None of the values below was calculated or measured; each is a machine-learned estimate of what the named method would yield. Some random noise has been added.

Note that the ML-estimated HSE06 defect binding energy (pair and separate parts all uncharged, positive means bound) for BAs (F-43m) with interstitial Co sitting right next to one Nb atom in an interstitial position is about 1.0 eV.
The ML-estimated HSE06 data give the neutral-pair binding energy (positive when the pair is more stable than its separate neutral parts) for the Ta_i defect directly beside one Br atom in place of a host O atom in quartz-type GeO2 as about -1.2 eV.
For a single Hf interstitial and Nb substituting for Al side by side in AlN (remark: all defects neutral), we find the ML-estimated HSE06 pair binding energy to be -0.57 eV.
We consider the Na_i defect with the Cr interstitial as its nearest neighbour in ZnSe, for which the ML-estimated HSE06 pair binding strength (energy by which the neutral pair lies below its separate neutral constituents) is about 0.4 eV.
Here the pair binding strength (energy by which the neutral pair lies below its separate neutral constituents) for a complex of one Cl atom in place of a host O atom and Cr substituting for Zn at nearest-neighbour separation in ZnO is given by ML-estimated HSE06 as about 0.4 eV.
Applied to the Ru interstitial and Ru at a site normally held by Si side by side in Si2N2O (Cmc21) (remark: all defects neutral), ML-estimated HSE06 gives the binding energy as 5.6 eV.
For a system consisting of In substituting for Si with one Cl atom in an interstitial position as its nearest neighbour in orthorhombic Si2N2O (remark: all defects neutral), the ML-estimated HSE06 binding energy is about 1.3 eV.
The ML-estimated HSE06 value of the pairing energy (isolated neutral defects minus neutral pair, positive if bound) for zinc-blende GaAs containing a single H atom replacing As and interstitial Ti as nearest neighbours is 2.6 eV.
Within ML-estimated HSE06, the binding energy (drop in energy from two distant neutral defects to one neutral pair) for one C atom in an interstitial position and one Sb atom in place of a host Al atom in adjacent positions in the Al2O3 (C2/m) lattice comes to about 3.5 eV.
For monolayer MoTe2 with an adsorbed Fe atom sitting right next to one Co atom in place of a host Te atom, the defect-pair binding energy (all species neutral, positive for attraction) expected from ML-estimated HSE06 is 1.3 eV.
Density functional theory with ML-estimated HSE06 puts the neutral complex binding energy for the nearest-neighbour pair of the Hf monovacancy and substitutional La on the Si site in hafnon, HfSiO4 at 4.2 eV.
As for Mn at an interstitial site directly beside substitutional La on the Ga site in zinc-blende GaSb, the pair binding strength (energy by which the neutral pair lies below its separate neutral constituents) with ML-estimated HSE06 comes out at 1.31 eV.
In the case of ZnS with F on the S sublattice sitting right next to Cl on the S sublattice (remark: all defects neutral), the defect-pair binding energy from ML-estimated HSE06 is 0.5 eV.
Applied to a pair of adjacent defects in rutile TiO2 comprising a single P atom replacing O and one Al atom in place of a host Ti atom, ML-estimated HSE06 gives the neutral complex binding energy as 3.2 eV.
Checked the ML-estimated HSE06 neutral complex binding energy for the nearest-neighbour pair of Pt on the Zn sublattice and one Bi atom in place of a host Zn atom in wurtzite ZnO and got about 1.7 eV.
Within ML-estimated HSE06, the pair binding strength (energy by which the neutral pair lies below its separate neutral constituents) for P on the W sublattice and F on the S sublattice on neighbouring sites in bulk 2H-WS2 comes to 2.0 eV.
The ML-estimated HSE06 data give the pairing energy (isolated neutral defects minus neutral pair, positive if bound) for Te occupying one C site immediately neighbouring Se occupying one C site in 3C-SiC as about -0.2 eV.
Note on the Ba_In substitutional defect immediately neighbouring the S_i defect in InP: pairing energy (isolated neutral defects minus neutral pair, positive if bound) with ML-estimated HSE06 is 0.9 eV.
